Task: estimate the ML-DFT-r2SCAN result for Co on InAlP2(110).
Answer: interface energy 1.48 J m⁻²

Q: What does ML-DFT-r2SCAN give for the Pd/AlGaN2(0001) contact?
A: The interface energy is 0.22 J m⁻².

Task: estimate the ML-DFT-r2SCAN result for WIr3 on CdTe(001).
Answer: interface energy 1.59 J m⁻²

Q: What does ML-DFT-r2SCAN give for the TaIr/AlGaSb2(001) contact?
A: The interface energy is 0.94 J m⁻².

Task: estimate the ML-DFT-r2SCAN result for the Nb2Se3/InP(110) contact.
Answer: interface energy 0.75 J m⁻²

Task: estimate the ML-DFT-r2SCAN result for TaPd3 on CdS(000-1).
Answer: interface energy 0.75 J m⁻²

Task: estimate the ML-DFT-r2SCAN result for LaS on CdZnTe2(110).
Answer: interface energy 0.04 J m⁻²

Task: estimate the ML-DFT-r2SCAN result for the ZrCu5/AlGaN2(000-1) contact.
Answer: interface energy 0.67 J m⁻²

Q: What does ML-DFT-r2SCAN give for the VPd2/diamond(111) contact?
A: The interface energy is 3.40 J m⁻².

Task: estimate the ML-DFT-r2SCAN result for the YCo3/Si(111) contact, with segregated Be.
Answer: interface energy -0.17 J m⁻²

Task: estimate the ML-DFT-r2SCAN result for the Nb/N-terminated diamond(110) contact.
Answer: interface energy 4.17 J m⁻²

Q: What does ML-DFT-r2SCAN give for Cr on BeTe(001)?
A: The interface energy is 2.15 J m⁻².

Q: What does ML-DFT-r2SCAN give for the WB2/3C-SiC(100) contact?
A: The interface energy is 2.07 J m⁻².

Q: What does ML-DFT-r2SCAN give for the HfIr3/diamond(100) contact?
A: The interface energy is 4.16 J m⁻².

Q: What does ML-DFT-r2SCAN give for Mn3GaC on Si(001)?
A: The interface energy is 2.23 J m⁻².

Q: What does ML-DFT-r2SCAN give for the V2C/Cd2SeTe(110) contact?
A: The interface energy is 1.48 J m⁻².

Q: What does ML-DFT-r2SCAN give for AuCu3 on SiGe(110)?
A: The interface energy is 0.81 J m⁻².

Task: estimate the ML-DFT-r2SCAN result for the NbGe2/O-terminated diamond(111) contact.
Answer: interface energy -2.57 J m⁻²

Q: What does ML-DFT-r2SCAN give for the TaN/Ge(111) contact?
A: The interface energy is -0.21 J m⁻².

Q: What does ML-DFT-r2SCAN give for NiGe on AlN(000-1)?
A: The interface energy is 2.15 J m⁻².

Task: estimate the ML-DFT-r2SCAN result for the Tb/ZnO(0001) contact.
Answer: interface energy -7.10 J m⁻²

Q: What does ML-DFT-r2SCAN give for Mo8P5 on Si(110)?
A: The interface energy is 1.13 J m⁻².

Q: What does ML-DFT-r2SCAN give for the ZrTe3/Si(100) contact?
A: The interface energy is 0.65 J m⁻².

Task: estimate the ML-DFT-r2SCAN result for the CaMg2/AlGaN2(10-10) contact.
Answer: interface energy 0.24 J m⁻²

Task: estimate the ML-DFT-r2SCAN result for the Ta/CdZnTe2(110) contact.
Answer: interface energy 0.90 J m⁻²

Q: What does ML-DFT-r2SCAN give for the IrGe/GaP(100) contact?
A: The interface energy is 0.95 J m⁻².

Task: estimate the ML-DFT-r2SCAN result for the Ir/CdS(0001) contact.
Answer: interface energy 1.52 J m⁻²

Q: What does ML-DFT-r2SCAN give for the TaMoN/α-Ga2O3(0001) contact?
A: The interface energy is -2.09 J m⁻².

Q: What does ML-DFT-r2SCAN give for the Pd3B/GaAs(110) contact?
A: The interface energy is 0.43 J m⁻².

Task: estimate the ML-DFT-r2SCAN result for the ZrNi2Ga/diamond(100) contact.
Answer: interface energy 3.69 J m⁻²

Task: estimate the ML-DFT-r2SCAN result for the AuIn2/c-BN(110) contact.
Answer: interface energy 3.63 J m⁻²